Surrogate-model predictions for real and hypothetical materials

Formula & Symmetry & Method & Reflectance at a wavelength of 633 nm [%] \\
\hline
B1 Sb3 Sn1 & No. 12 & ML-DFT-r2SCAN & 57.4 \\
Cr2 Ge18 Mn31 Nd5 & No. 2 & ML-DFT-r2SCAN & 50.4 \\
MnPd9In2 & P4/mmm & ML-DFT-r2SCAN & 61.1 \\
Pd1 Y2 Zn1 & No. 38 & ML-DFT-r2SCAN & 63.1 \\
La4Pd3Mn & P4/mmm & ML-DFT-r2SCAN & 52.6 \\
Al2 Sc1 Ta4 Zr1 & No. 187 & ML-DFT-r2SCAN & 55.3 \\
SrPb2Rh2O7 & I4/mmm & ML-r²SCAN+U & 20.2 \\
Cu4 Gd1 Zr2 & No. 166 & ML-DFT-r2SCAN & 58.7 \\
Mg4Sb7Bi & C2/m & ML-DFT-r2SCAN & 59.4 \\
Au1 Mg2 Nb1 & No. 59 & ML-DFT-r2SCAN & 56.3 \\
Fe4 Ga2 Ru5 S6 Zr6 & No. 35 & ML-DFT-r2SCAN & 49.6 \\
Au1 Ir2 La2 & No. 71 & ML-DFT-r2SCAN & 48.9 \\